Learned estimates of DFT results for materials that may not exist.

Within ML-r²SCAN, a (01-15) slab of Ba₃Fe₂O₈ (R-3m) is found to have a work function of 4.73 eV. Within ML-r2SCAN+rVV10, ordered LiInTe₀.₅S₁.₅ (C2) is found to have a hole mass of 0.88 m_e. Within ML-HSE, H in an interstitial position in tungsten dinitride (Fd-3m) (remark: further charges may be stable) is found to have a transition level above valence band (+1/0) of 1.40 eV. a GaAs₁₋ₓSbₓ (x = 0.125)/AlAs₀.₃₁₂₅P₀.₆₂₅Sb₀.₀₆₂₅ heterostructure, coherently strained to (001)-oriented InP was studied in ML-HSE06 with spin–orbit coupling (remark: this method failed a lab check), where its hole barrier from the first layer into the second equals 0.63 eV. Within ML-r2SCAN+rVV10 with HSE06 band edges, CoAl(110) on K-ended KMgF3(001) (cubic perovskite structure) is found to have an electron barrier of 5.24 eV. Ge₁₆Sb₆Se₆₆S₁₂ glass (at.%) was studied in ML-r2SCAN+D3 (remark: a learned potential made the glass), where its predicted gap without tail states equals 1.72 eV. Si₁₂Sb₂₄Te₅₁S₁₃ glass (at.%) was studied in an ML model of a learned potential, where its density equals 4.89 g/cm³. Within ML-r²SCAN, Ba₃GaHO₄ (Pnma) (remark: without LO-TO splitting) is found to have a highest zone-center phonon frequency of 879 cm-1. Sr on Ag's site in AgGa3As2Se2 (P-4m2) was studied in ML-r2SCAN with HSE06 band edges (remark: further charges may be stable), where its transition level above valence band (+1/0) equals 0.95 eV. Within ML-r²SCAN, AsBa₅Ga₅ (P-6m2) is found to have a shear modulus of 21.2 GPa. Within ML-r²SCAN, Cs4Pa2Cu2HgO10 (Cmcm) is found to have an electronic permittivity by r2SCAN of 4.22. Cu6Ge (R-3m) was studied in ML-r²SCAN, where its plasma frequency equals 7.45 eV. Within an ML model of a learned potential, Si₀.₈₇Y₀.₀₇Al₀.₀₆O₁.₅₆N₀.₂₅ glass is found to have a density of 2.56 g/cm³. Within ML-HSE, Ni₅V (P2/m) is found to have a predicted band gap of 0.00 eV. Within ML-r²SCAN, amorphous Na62B29Si9 oxide (remark: a learned potential made the glass) is found to have a static dielectric constant of 6.45. Within ML-r²SCAN, Ag₂CuGe₆Zn (P4mm) is found to have a predicted band gap of 0.00 eV. Within ML-r²SCAN, Y3Ga on amorphous Al2O3 with 4.5 O/nm² between them (remark: a learned potential made the glass) is found to have a unrelaxed work of separation of 3.43 J/m². Within ML-r2SCAN+U+rVV10, Cl₆EuMnV (C2/m) is found to have a predicted band gap of 1.02 eV. Within ML-r2SCAN+rVV10 with HSE06 band edges, the GaSe monolayer/PtTe interface (remark: this method failed a lab check) is found to have an electron barrier of 1.36 eV. F₁₂NiTa₂ (P-1) was studied in ML-r2SCAN+U+rVV10 (remark: without LO-TO splitting), where its highest zone-center phonon frequency equals 751 cm-1. cubic TlCl (100)/trigonal La₂O₃ (0001) was studied in ML-r2SCAN+rVV10 with HSE06 band edges, where its valence offset (film less substrate) equals 0.98 eV. Within ML-r²SCAN, a (103) slab of Ag₃Mo₂ (I4/mmm) is found to have a work function of 4.32 eV. Within ML-r2SCAN+rVV10, CoSeSn (P2₁) is found to have a formation energy of -0.22 eV/atom. Co2VSi (Fm-3m) was studied in ML-r²SCAN, where its phonon-limited resistivity at 300 K equals 67 μΩ cm. Ca₁₀O₂₅V₆ (P-3) was studied in ML-r²SCAN, where its shear modulus equals 34.4 GPa. A (100) slab of CaHg₃Te₄ (P-43m) was studied in ML-r²SCAN, where its surface energy equals 0.13 J/m2. InNiZn₄ (Immm) was studied in ML-r²SCAN, where its shear modulus equals 33.5 GPa. Within ML-r2SCAN+rVV10, BiCl₃ in bilayer form (remark: this method failed a lab check) is found to have a work of separation of 0.192 J/m². A (001) slab of IrSi₂Zn₃ (P-4m2) was studied in ML-GGA-PBEsol, where its surface energy equals 1.03 J/m2. Within ML-r²SCAN, Pt₂RhSi (Fmmm) (remark: without LO-TO splitting) is found to have a highest zone-center phonon frequency of 383 cm-1. A neutral Y vacancy defect in CaCuO₃Y (P2₁/c) (at the Y-rich extreme) was studied in ML-r2SCAN+rVV10, where its formation energy equals 10.07 eV. Within ML-r²SCAN, Cu₃La₂RuSn₄ (P-4m2) is found to have a bulk modulus of 91 GPa.